About these data: all values are estimated by a machine-learned model of the named method and are neither calculated nor measured. Some random noise has been added.

ML-estimated r2SCAN puts the bulk-to-interface transfer energy (dopant energy at the best interface site minus that in the semiconductor) for an extra vanadium atom between lattice sites placed at the amorphous Sn0.6Zn0.4O1.6-on-Si(001) interface (remark: an idealized interface; a learned potential made the glass) at -1.5 eV.
For the minimum segregation energy (interface minus semiconductor interior, at the most favourable site) for one Cl atom in an interstitial position at the interface of BaSi6 on Si(001) (remark: an idealized interface), the ML-estimated r2SCAN value is -5.9 eV.
For Ir(111) on delafossite-type PtCoO2(11-20) with 4.3 N atoms per square nanometre where the two meet (remark: not checked against measurements), ML-estimated r2SCAN gives the impurity-modified work of separation as about 1.4 J/m².
In the case of the nearest-neighbour pair of Nb at an interstitial site and substitutional Ru in silicon, the neutral-pair binding energy from ML-estimated HSE06 is 1.8 eV.
For the complex formed when an interstitial Hf atom joins the vacancy-centred Al2V cluster in Ge (Fd-3m) (remark: all defects neutral), the incremental interstitial binding energy at the ML-estimated HSE06 level of theory is 2.30 eV.
We consider a defect pair in crystalline InGaZnO4, with Ga and Zn ordered in rows with an empty Zn lattice site next to the Be-on-Zn substitution, for which the ML-estimated HSE06 pair stabilization energy (energy saved by combining two neutral defects into a neutral complex) is about 0.4 eV.
Our ML-estimated HSE06 estimate of the capture energy (drop in energy on adding one neutral interstitial to the neutral cluster) for germanium containing the W_i defect attached to the vacancy-dopant cluster Zn4V is about 2.6 eV.
According to ML-estimated HSE06, the binding energy (drop in energy from two distant neutral defects to one neutral pair) for a complex of substitutional Se on the O site and substitutional Si on the Sn site at nearest-neighbour separation in SnO2 equals 1.2 eV.
If you need the segregation energy per atom (most stable interface position minus a position inside the semiconductor) for the Sn_Si substitutional defect at the junction of Rh2Ge (Co2Si type) and Si(001) (remark: an idealized interface), ML-estimated r2SCAN gives -0.4 eV.
For reference, the ML-estimated r2SCAN interfacial segregation energy (energy at the preferred interface site, taking the semiconductor interior as zero) for a single F interstitial at the junction of CoAl and Si(001) (remark: an idealized interface) is -2.1 eV.
With the ML-estimated HSE06 functional, the neutral complex binding energy for the Pd_Si substitutional defect in the first coordination shell of the Re-on-Si substitution in SiGe (F-43m) works out to 0.8 eV.
Using ML-estimated r2SCAN, we find that the dopant segregation energy (best interface site relative to the semiconductor interior, negative if the interface is preferred) for Mg occupying one Si site at the boundary between SiGe(110) and a film of ErS (remark: an idealized interface) is -2.37 eV.
This section concerns the 1NN complex of vanadium at a site normally held by Sr with Sb at a site normally held by Ti in tetragonal SrTiO3 (remark: all defects neutral), whose defect-defect binding energy in ML-estimated HSE06 is about 0.58 eV.
